Compound & Theory & Remark & Result \\
\hline
In0.9375Ga0.0625P/InAs0.3125P0.6875 on InP(001) & ML-HSE06 with spin–orbit coupling & this method failed a lab check & valence-band edge of In0.9375Ga0.0625P above that of InAs0.3125P0.6875 -0.2 eV \\
In0.5Al0.1875Ga0.3125As/In0.5625Ga0.4375As0.0625P0.9375 interface, coherently strained to (001)-oriented InP & ML-HSE06 with spin–orbit coupling & this method failed a lab check & valence-band edge of In0.5Al0.1875Ga0.3125As above that of In0.5625Ga0.4375As0.0625P0.9375 0.1 eV \\
Al0.5625In0.4375As/Al0.4375In0.5625As interface, coherently strained to (001)-oriented GaSb & ML-HSE06 with spin–orbit coupling & this method failed a lab check & valence-band edge of In0.4375Al0.5625As above that of In0.5625Al0.4375As 0.0 eV \\
In0.25Ga0.75As0.875Sb0.125/InSb0.1875As0.8125 interface, coherently strained to (110)-oriented InP & ML-HSE06 with spin–orbit coupling & this method failed a lab check & valence-band edge of In0.25Ga0.75As0.875Sb0.125 above that of InAs0.8125Sb0.1875 -0.3 eV \\
Ga0.625In0.375As/In0.3125Al0.6875As0.1875P0.8125 interface, coherently strained to (110)-oriented GaAs & ML-HSE06 with spin–orbit coupling & this method failed a lab check & valence-band edge of In0.375Ga0.625As above that of In0.3125Al0.6875As0.1875P0.8125 0.9 eV \\
In0.5Ga0.5As/In0.4375Al0.5625Sb on InP(110) & ML-HSE06 with spin–orbit coupling & this method failed a lab check & valence-band edge of In0.5Ga0.5As above that of In0.4375Al0.5625Sb -0.8 eV \\
ZnS0.125Se0.375Te0.5/In0.125Al0.5625Ga0.3125As0.625P0.375 on InAs0.125P0.875(001) & ML-HSE06 with spin–orbit coupling & this method failed a lab check & valence-band edge of ZnS0.125Se0.375Te0.5 above that of In0.125Al0.5625Ga0.3125As0.625P0.375 -0.2 eV \\
aluminum antimonide/Al0.8125In0.1875As interface, coherently strained to (001)-oriented AlAs0.375Sb0.625 & ML-HSE06 with spin–orbit coupling & this method failed a lab check & valence-band edge of AlSb above that of In0.1875Al0.8125As 0.6 eV \\
In0.4375Ga0.5625As0.625P0.375/Ga0.375Al0.625As interface, coherently strained to (001)-oriented InP & ML-HSE06 with spin–orbit coupling & this method failed a lab check & valence-band edge of In0.4375Ga0.5625As0.625P0.375 above that of Al0.625Ga0.375As 0.1 eV \\
Al0.875Ga0.125P/Al0.3125Ga0.6875As0.875Sb0.125 on GaAs(110) & ML-HSE06 with spin–orbit coupling & this method failed a lab check & valence-band edge of Al0.875Ga0.125P above that of Al0.3125Ga0.6875As0.875Sb0.125 -0.9 eV \\
In0.125Ga0.875As0.5P0.5/AlAs on In0.25Al0.75As(110) & ML-HSE06 with spin–orbit coupling & this method failed a lab check & valence-band edge of In0.125Ga0.875As0.5P0.5 above that of AlAs 0.4 eV \\
Al0.5In0.5As/In0.125Al0.75Ga0.125As0.875P0.125 interface, coherently strained to (001)-oriented In0.375Ga0.625As & ML-HSE06 with spin–orbit coupling & this method failed a lab check & valence-band edge of In0.5Al0.5As above that of In0.125Al0.75Ga0.125As0.875P0.125 0.1 eV \\